Surrogate-model predictions

Crystal, Space group, Case, Functional, Remark, Result
α-Al2O3, -, zinc at an aluminum site beside lithium substituting for aluminum, estimated HSE06, -, binding energy associated with Li_Al(-1) + Zn_Al(-1) → Li_Al–Zn_Al(-2) -0.07 eV
beta-Si3N4, P63/m, Ba on Si's site next to a vacancy of N, ML-estimated HSE06, shallow levels aren't counted, thermodynamic charge transition level (+2/+1) from the valence band 0.7 eV
C, Fd-3m, "Ge on C's site next to interstitial vanadium (V, which isn't a vacancy)", ML-estimated hybrid DFT (HSE06), shallow levels aren't counted, trap level E_t − E_v (+1/0) 3.42 eV
tetragonal SrTiO3, I4/mcm, B at a site normally held by Ti as a nearest neighbour of one Fe atom in place of a host Ti atom, estimated HSE06, -, binding energy (positive if they attract) (between neutral defects) 0.46 eV
rutile TiO2, -, nearest-neighbor pair of Sr replacing a Ti atom and Nb in place of one Ti atom, ML-predicted HSE06, shallow levels aren't counted, transition level for -1/-2 relative to the VBM 3.24 eV
bulk 2H-molybdenum disulphide, -, "interstitial vanadium diffusion, q = +1", surrogate r2SCAN meta-GGA, -, migration barrier 1.17 eV
bixbyite Y2O3, -, 1NN complex of substitutional Sn on the Y site with the S-on-O substitution, surrogate HSE06, -, "binding energy, neutral complex from neutral partners 0.94 eV"
silicon, -, B on the Si site paired with a Si vacancy carrying total charge -2, estimated r2SCAN, -, migration energy 2.11 eV
zinc-blende ZnS, -, complex of silver at a zinc site and a selenium atom occupying a sulfur site, ML-HSE06, -, binding energy associated with Ag_Zn(-1) + Se_S(0) → Ag_Zn–Se_S(-1) 0.12 eV
rutile SnO2, -, Ta substitutional on Sn complexed with the vanadium interstitial, surrogate HSE, -, "pairing energy ((Ta_Sn-vanadium_i)⁺³ from Ta_Sn⁺¹ + vanadium_i⁺², energy cost of separating the pair) -0.61 eV"
HfZrO4, Pc, "Ag-on-Hf substitution and a single Cr interstitial side by side, an ordered alloy", ML-estimated HSE06, -, equilibrium binding energy at the host's own trapped hole's level 1.06 eV
4H-SiC, -, Si replacing a C atom beside Se at a Si site, surrogate HSE06, -, binding energy (positive if they attract) (Fermi level at mid-gap) 0.98 eV
β-Ga2O3, -, nearest-neighbor pair of W in place of one Ga atom and substitutional In on the Ga sublattice, ML-estimated HSE06, shallow levels aren't counted, transition level above valence band (+1/0) 3.54 eV
wurtzite GaN, P63mc, 1NN complex of Ta on the Ga sublattice with a single Al atom replacing Ga, surrogate HSE06, -, reaction energy gain for Al_Ga(0) + Ta_Ga(0) → Al_Ga–Ta_Ga(0) 0.03 eV
rutile GeO2, P42/mnm, 1NN complex of Li at an interstitial site with Al substituting for Ge, estimated HSE06, -, energy gain upon Al_Ge(-1) + Li_i(+1) → Al_Ge–Li_i(0) 0.52 eV
orthorhombic Si2N2O, -, 1NN complex of the Fe_i defect with the C_O substitutional defect, ML-estimated HSE06, -, "binding energy, neutral complex from neutral partners 2.76 eV"
ZnTe, F-43m, "complex of Ti substituting for Zn and an extra, interstitial O atom", surrogate HSE06, -, binding energy associated with Ti_Zn(0) + O_i(0) → Ti_Zn–O_i(0) 0.34 eV
monoclinic HfO2, -, complex of substitutional Ag on the Hf sublattice and substitutional Na on the Hf sublattice, ML-predicted HSE06, shallow levels aren't counted, ε(-5/-6) referenced to the valence band edge 2.87 eV
wurtzite AlN, P63mc, single As atom replacing N as a nearest neighbour of one H atom in an interstitial position, ML-HSE06, -, binding energy (positive if they attract) (As_N(+2) + H_i(+1) → As_N–H_i(+3)) -0.54 eV
Ge (germanium), -, Ga at a substitutional site next to vanadium at a substitutional site, estimated HSE06, -, "E_bind (Fermi energy at the conduction band edge, energy cost of separating the pair) -0.19 eV"
α-quartz SiO2, -, B_Si substitutional defect directly beside Hf substituting for Si, ML-estimated HSE06, -, neutral complex dissociation energy 0.52 eV
zinc-blende GaAs, F-43m, "S on As's site next to interstitial vanadium (V, which isn't a vacancy)", surrogate hybrid DFT (HSE06), shallow levels aren't counted, (+/2+) double donor level below the conduction band 0.63 eV
rock-salt MgO, -, C on the O sublattice immediately neighbouring B occupying one Mg site, ML-predicted HSE06, shallow levels aren't counted, thermodynamic charge transition level (0/-1) from the valence band 3.54 eV
BAs, F-43m, "Cu migration by the vacancy mechanism, zinc-blende, on B's site, paired with a vacancy of B, charge +1", ML-r2SCAN, -, rate-limiting migration barrier 3.01 eV
cubic Sc2O3, -, F on O's site next to interstitial Cl, ML-predicted HSE06, shallow levels aren't counted, position of the +3/+2 level above the VBM 0.14 eV
"crystalline InGaZnO4, with Ga and Zn ordered in rows", -, La substituting for Zn next to Sn at an In site, ML-HSE06, -, defect-pair binding energy for La_Zn(+1) + Sn_In(+1) → La_Zn–Sn_In(+2) -0.23 eV
monoclinic ZrO2, -, In on Zr's site next to Mg on Zr's site, ML-estimated HSE06, -, fixed-charge binding energy (q = +2) 0.65 eV
zinc-blende InP, -, Al occupying one In site paired with Al occupying one In site at nearest-neighbour distance, estimated HSE06, -, energy released by the reaction Al_In(0) + Al_In(0) → Al_In–Al_In(0) -0.1 eV
GaSb, -, "P interstitial in the 0 charge state, zinc-blende", ML-r2SCAN, -, rate-limiting migration barrier 0.53 eV
wurtzite BeO, -, interstitial Fe atoms in charge state +2, estimated r2SCAN, -, migration energy 1.43 eV
bixbyite In2O3, -, one Mo atom in place of a host In atom immediately neighbouring the S_O substitutional defect, ML-HSE06, -, binding energy (attraction positive) for Mo_In(+3) + S_O(+2) → Mo_In–S_O(+5) -1.63 eV
LiTaO3, R3c, "Cd migration by the interstitial mechanism, rhombohedral, charge 0", ML-r2SCAN, -, hopping barrier for long-range diffusion 0.9 eV